Machine-learning estimates, not calculations

We ran ML-predicted HSE06 on interstitial P atoms in the +1 charge state in SiC (4H) and found that its long-range migration barrier is 1.64 eV.

We ran ML-HSE06 on the nearest-neighbour configuration of interstitial Cu and Si substituting for O in monoclinic HfO2 (remark: shallow levels aren't counted) and found that its location of ε(0/-1) above the valence band edge is 3.13 eV.

We ran ML-predicted HSE06 on the O interstitial as a nearest neighbour of a single Li atom replacing Al in wurtzite AlN [P63mc] (remark: shallow levels aren't counted) and found that its (-1/-2) level measured from the valence band maximum is 2.23 eV.

When substitutional P on the Ge site paired with substitutional Be on the Si site at nearest-neighbour distance in zinc-blende SiGe [F-43m] (an ordered alloy) is calculated with ML-estimated HSE06, the binding energy evaluated at the conduction band's bottom is 1 eV.

We ran ML-predicted HSE06 on one P atom in place of a host Mg atom adjacent to La occupying one Mg site in periclase (MgO) and found that its binding energy (positive if they attract) (La_Mg(+1) + P_Mg(-2) + e⁻ → La_Mg–P_Mg(-2)) is 1.97 eV.

We ran ML-estimated HSE06 on Ag on Si's site next to interstitial Cu in α-quartz SiO2 and found that its binding energy of the complex formed via Ag_Si(-1) + Cu_i(+1) → Ag_Si–Cu_i(0) is 2.9 eV.

When a complex of substitutional Be on the Ga sublattice and a Na_i interstitial in β-Ga2O3 is calculated with surrogate HSE06, the binding energy evaluated at mid-gap is 1.05 eV.

When the Ag_Si-C_Si complex in silicon is calculated with surrogate HSE06, the binding energy with pair and constituents neutral is 0.77 eV.

When Li at a site normally held by Ga with Cu occupying one Ga site as its nearest neighbour in wurtzite GaN is calculated with ML-HSE06, the energy released by the reaction Cu_Ga(0) + Li_Ga(-1) → Cu_Ga–Li_Ga(-1) is 0.67 eV.

We ran ML-estimated HSE06 on the Cl_Ge-Mg_Ge complex in diamond-cubic Ge and found that its energy gain upon Cl_Ge(+2) + Mg_Ge(-2) → Cl_Ge–Mg_Ge(0) is 2.2 eV.

When Se_S with a neighbouring V_S in the 0 charge state in ZnS (zinc-blende) is calculated with ML-predicted r2SCAN, the migration enthalpy is 2.68 eV.

We ran estimated HSE06 on the Ni_Y-V_O pair in bixbyite Y2O3 and found that its fixed-charge binding energy (q = -1) is 1.25 eV.

When the Cl_O-Ga_Al pair in θ-Al2O3 is calculated with surrogate HSE06 (remark: shallow levels aren't counted), the +1/-1 level relative to the VBM is 5.98 eV.

When Cl_Ir + V_Ir complex in Ir [Fm-3m] (fcc) is calculated with ML-r2SCAN, the migration enthalpy is 1.6 eV.

When a nearest-neighbor pair of substitutional Ti on the La sublattice and Ga substituting for Al in rhombohedral LaAlO3 [R-3c] is calculated with ML-HSE06, the binding energy (positive if they attract) (between neutral defects) is 0.08 eV.

We ran estimated HSE06 on a nearest-neighbor pair of Te on the As site and Fe in place of one Al atom in zinc-blende AlAs [F-43m] and found that its binding energy with the Fermi level at mid-gap is 0.74 eV.